Task: estimate the ML-HSE06 result for a (001) slab of C22H28N2NiO10 in P-1, no. 2 (from the bulk band edges).
Answer: ionization potential 5.94 eV

Q: What does ML-HSE06 give for a (02-3) slab of C28H28Br2N2O12 in P-1, no. 2 (from the bulk band edges)?
A: The ionization potential is 6.31 eV.

Q: What does ML-r²SCAN+U give for a (0001) slab of Ca7V4Si4O23 in P-31m, no. 162 (from the bulk band edges)?
A: The ionization potential is 4.32 eV.

Q: What does ML-HSE06 give for the (10-10) surface of CsBiO3 in P63/mmc (from the bulk band edges)?
A: The ionization potential is 6.20 eV.

Task: estimate the ML-HSE06 result for the (112) surface of AgNb2F11 in Ibam (from the bulk band edges).
Answer: ionization potential 9.14 eV

Q: What does ML-HSE06 give for the (10-10) surface of NiAmF6 in P-31c (from the bulk band edges)?
A: The ionization potential is 9.60 eV.

Task: estimate the ML-HSE06 result for a (112) slab of LaAgNb2O7 in P4/mmm, no. 123 (from the bulk band edges).
Answer: ionization potential 6.61 eV

Q: What does ML-r2SCAN give for a (010) slab of Na2SO4 (sodium sulfate) in Fddd, no. 70 (from the bulk band edges)?
A: The ionization potential is 7.34 eV.

Task: estimate the ML-r2SCAN result for a (111) slab of NdTeBr in P4/nmm, no. 129 (from the bulk band edges) (remark: 4f levels left out).
Answer: ionization potential 4.83 eV

Q: What does ML-r²SCAN+rVV10 give for the (11-24) surface of MgTe in P63/mmc (from the bulk band edges)?
A: The ionization potential is 5.14 eV.

Task: estimate the ML-HSE06 result for a (112) slab of Na4Ag2VCl8 in I4/mmm, no. 139 (from the bulk band edges).
Answer: ionization potential 5.22 eV

Q: What does ML-HSE06 give for a (201) slab of BaGd2S4 in Pnma, no. 62 (from the bulk band edges)?
A: The ionization potential is 5.88 eV.

Q: What does ML-r²SCAN+U give for the (110) surface of Co2V2O7 in C2/m (from the bulk band edges)?
A: The ionization potential is 7.17 eV.

Q: What does ML-r²SCAN+rVV10 give for the (110) surface of Ag2HgSnS4 in I-42m (from the bulk band edges)?
A: The ionization potential is 5.99 eV.

Task: estimate the ML-HSE06 result for a (110) slab of Sr9Al6FeAsO22 in I41/amd, no. 141 (from the bulk band edges).
Answer: ionization potential 5.48 eV

Q: What does ML-r²SCAN+rVV10 give for a (110) slab of LiFO3·3H2O in Cmcm, no. 63 (from the bulk band edges)?
A: The ionization potential is 6.81 eV.

Task: estimate the ML-HSE06 result for the (11-20) surface of Ga3PSe2 in R3m (from the bulk band edges).
Answer: ionization potential 5.39 eV

Q: What does ML-r2SCAN give for a (001) slab of shimazakiite-4O (calcium pyroborate) (from the bulk band edges)?
A: The ionization potential is 6.32 eV.

Task: estimate the ML-r²SCAN+U result for a (21-1) slab of NiSb3O6 in P-1, no. 2 (from the bulk band edges).
Answer: ionization potential 5.66 eV

Task: estimate the ML-HSE06 result for a (001) slab of SbMnO(AsO4) in P21/c, no. 14 (from the bulk band edges).
Answer: ionization potential 6.97 eV

Q: What does ML-HSE06 give for the (111) surface of Zn3As2Se8 in P-4n2 (from the bulk band edges)?
A: The ionization potential is 6.10 eV.

Q: What does ML-r2SCAN give for a (11-22) slab of Zr2(CN2)N2 in P63/mmc, no. 194 (from the bulk band edges)?
A: The ionization potential is 5.53 eV.

Q: What does ML-r²SCAN+rVV10 give for a (010) slab of Sr2InAlSe5 in Cmc21, no. 36 (from the bulk band edges)?
A: The ionization potential is 6.28 eV.

Q: What does ML-r²SCAN+U give for a (010) slab of MgV4O10·4H2O in P-1, no. 2 (from the bulk band edges)?
A: The ionization potential is 5.87 eV.

Task: estimate the ML-r2SCAN result for a (001) slab of Ba2SiO4 (barium orthosilicate) in P21/c, no. 14 (from the bulk band edges).
Answer: ionization potential 4.12 eV

Q: What does ML-HSE06 give for the (130) surface of LiAl2PS2 in Cmcm (from the bulk band edges)?
A: The ionization potential is 6.39 eV.

Task: estimate the ML-HSE06 result for the (100) surface of KH3Se2O6 in Pbcn (from the bulk band edges).
Answer: ionization potential 7.54 eV

Task: estimate the ML-HSE06 result for the (01-1) surface of Sc4Ge3O12 in P-1 (from the bulk band edges).
Answer: ionization potential 8.23 eV

Q: What does ML-HSE06 give for the (100) surface of CaBrCl in Pnma (from the bulk band edges)?
A: The ionization potential is 8.52 eV.

Q: What does ML-r2SCAN give for a (110) slab of BaSr2S3 in Immm, no. 71 (from the bulk band edges)?
A: The ionization potential is 4.59 eV.

Q: What does ML-r2SCAN give for the (111) surface of Sn2ZnMoO6 in Fm-3m (from the bulk band edges)?
A: The ionization potential is 5.14 eV.

Q: What does ML-HSE06 give for a (20-3) slab of InCrO4F in C2/m, no. 12 (from the bulk band edges)?
A: The ionization potential is 9.86 eV.